Estimated by a model fitted to DFT

bixbyite Y2O3, Na_Y-Li_i pair
functional: ML-predicted HSE06
remark: shallow levels aren't counted
+1/0 level below the conduction band minimum: 4.97 eV

cubic CaF2, Ba_Ca-V_Ca complex
functional: estimated HSE06
remark: shallow levels aren't counted
0/-1 transition level relative to the CBM (downward): 7.56 eV

tetragonal SrTiO3, nearest-neighbor pair of a N interstitial and the O vacancy
functional: ML-HSE06
remark: shallow levels aren't counted
E_C − ε(+4/+3): 2.15 eV

hexagonal La2O3, Ta in place of one La atom beside substitutional C on the La sublattice
functional: ML-estimated HSE06
remark: shallow levels aren't counted
-3/-4 level below the conduction band minimum: 0.7 eV

o-HfO2 [Pca21], nearest-neighbor pair of a Sc atom occupying a Hf site and Be substituting for Hf
functional: surrogate HSE06
remark: shallow levels aren't counted
energy of the +1/0 transition below the conduction band bottom: 5.23 eV

silicon, Ag on Si's site next to Ge on Si's site
functional: estimated HSE06
remark: shallow levels aren't counted
transition level below conduction band (+1/0): 0.95 eV

4H-SiC, Ge_C substitutional defect and the O interstitial on neighbouring sites
functional: ML-HSE06
remark: shallow levels aren't counted
transition level below conduction band (0/-2): 0.68 eV

wurtzite GaN [P63mc], single B atom replacing Ga and an interstitial Fe atom side by side
functional: estimated HSE06
remark: shallow levels aren't counted
energy of the +3/+2 transition below the conduction band bottom: 3 eV

β-Ga2O3, P on Ga's site next to interstitial C
functional: ML-HSE06
remark: shallow levels aren't counted
CBM-referenced depth of ε(+2/0): 0.95 eV

rutile SnO2, one Be atom in place of a host Sn atom as a nearest neighbour of a single B atom replacing Sn
functional: ML-predicted HSE06
remark: shallow levels aren't counted
ε(+1/0) measured down from the conduction band edge: 2.2 eV

monoclinic ZrO2 [P21/c], W on Zr's site next to interstitial vanadium (V, which isn't a vacancy)
functional: surrogate HSE06
remark: shallow levels aren't counted
(2+/+) defect level below the bottom of the conduction band: 1.97 eV

zinc-blende BAs, one Mo atom in place of a host B atom paired with interstitial As at nearest-neighbour distance
functional: surrogate HSE06
remark: shallow levels aren't counted
CBM-referenced depth of ε(0/-1): 0.23 eV

theta-Al2O3 [C2/m], single N atom replacing O immediately neighbouring the Ga-on-Al substitution
functional: ML-estimated HSE06
remark: shallow levels aren't counted
+3/+1 level below the conduction band minimum: 6.15 eV

alpha-quartz SiO2 [P3221], Cr_i interstitial beside a Sb atom occupying a Si site
functional: ML-HSE06
remark: shallow levels aren't counted
charge transition level (-1/-2) below the conduction band minimum: 0.02 eV

h-BN [P63/mmc], nearest-neighbour pair of Li on the B sublattice and a single C atom replacing B
functional: ML-predicted HSE06
remark: shallow levels aren't counted
+1/0 transition level relative to the CBM (downward): 4.63 eV

zinc-blende ZnSe, N atom occupying a Se site paired with a Ni interstitial
functional: estimated HSE06
remark: shallow levels aren't counted
transition level below conduction band (0/-1): 0.92 eV

rutile GeO2 [P42/mnm], interstitial Be next to interstitial vanadium (V, which isn't a vacancy)
functional: estimated HSE
remark: shallow levels aren't counted
charge-state transition level (2+/+) under the CBM: 0.53 eV

CuAu-I ordered InGaAs2 [P-4m2], Fe on Ga's site next to a vacancy of Ga, an ordered alloy
functional: ML-HSE06
remark: shallow levels aren't counted
ε(-1/-2) measured down from the conduction band edge: 0.27 eV

zinc-blende InP, Si on In's site next to interstitial C
functional: ML-HSE06
remark: shallow levels aren't counted
transition level below conduction band (+3/+1): 1.21 eV

zinc-blende GaP [F-43m], nearest-neighbor pair of Cl on the P site and a Cd_Ga substitution
functional: estimated HSE06
remark: shallow levels aren't counted
charge transition level (0/-1) below the conduction band minimum: 0.29 eV

zinc-blende SiGe [F-43m], extra N atom between lattice sites directly beside Sb occupying one Si site, an ordered alloy
functional: ML-estimated HSE06
remark: shallow levels aren't counted
transition level below conduction band (+1/0): 0.95 eV

zircon, ZrSiO4, Ag on Si's site next to Ti on Zr's site
functional: ML-HSE06
remark: shallow levels aren't counted
distance of the -2/-3 level below the conduction band: 3.65 eV